Surrogate-model predictions

crystal, symmetry, case, theory, remark, result
diamond cubic Si, Fd-3m, "Ag on Si's site next to interstitial vanadium (V, which isn't a vacancy)", surrogate hybrid DFT (HSE06), -, complex binding energy (isolated defects minus complex) for (Ag_Si–vanadium_i)²⁺ formed from Ag_Si⁰ + vanadium_i²⁺ 1.06 eV
β-Si3N4, -, mobile interstitial Mn in charge state +3, ML-r2SCAN, -, hopping barrier for long-range diffusion 0.26 eV
alpha-Al2O3, R-3c, complex of molybdenum on the aluminum site and zinc replacing an aluminum atom, estimated HSE06, shallow levels aren't counted, -1/-2 charge-state transition energy above the VBM 6.76 eV
HfZrO4, Pc, "Ta_Zr-Cu_i pair, an ordered alloy", ML-estimated HSE06, shallow levels aren't counted, ε(-1/-2) referenced to the valence band edge 5.08 eV
HfO2, -, "0 state of Fe_i, monoclinic", estimated r2SCAN, -, migration barrier 2.31 eV
h-BN, P63/mmc, complex of a Ca atom occupying a B site and Si substituting for B, ML-HSE06, -, binding energy (positive if they attract) (Ca_B(+1) + Si_B(+1) → Ca_B–Si_B(+2)) 0.05 eV
zinc-blende GaSb, -, one N atom in place of a host Sb atom in the first coordination shell of a single Ti atom replacing Ga, ML-estimated HSE06, shallow levels aren't counted, ε(0/-1) − E_V 0.6 eV
3C-SiC, -, Sc on C's site next to interstitial Co, ML-predicted HSE06, -, charge-conserving binding energy for Sc_C(+1) + Co_i(+2) → Sc_C–Co_i(+3) 0.35 eV
zinc-blende ZnSe, -, "Ge in interstitial configuration, q = +2", ML-r2SCAN, -, migration barrier 0.89 eV
wurtzite ZnO, P63mc, Y on Zn's site next to interstitial Li, ML-estimated HSE06, -, binding energy for all-neutral constituents -0.39 eV
bixbyite Y2O3, -, Sr_Y-H_i complex, surrogate HSE06, -, energy gain upon Sr_Y(-1) + H_i(+1) → Sr_Y–H_i(0) 0.39 eV
BAs, -, "+2 state of Nb atom at an interstitial site, zinc-blende", surrogate r2SCAN, -, hopping barrier for long-range diffusion 3 eV
hafnon (HfSiO4), -, C substituting for Hf in the first coordination shell of one Ti atom in place of a host Si atom, ML-HSE06, -, binding energy (positive if they attract) (between neutral defects) 0.96 eV
diamond-cubic Ge, Fd-3m, P on Ge's site next to interstitial Ni, surrogate HSE06, -, "energy lowering upon pairing, P_Ge(+1) + Ni_i(0) → P_Ge–Ni_i(+1) 0.02 eV"
W, -, "H substituting W and migrating via a W vacancy, bcc", ML-predicted r2SCAN, -, activation energy for migration 1.28 eV
diamond, -, nearest-neighbor pair of titanium replacing a carbon atom and gallium in place of one carbon atom, ML-estimated HSE06, shallow levels aren't counted, ε(+1/0) above the valence band maximum 1.34 eV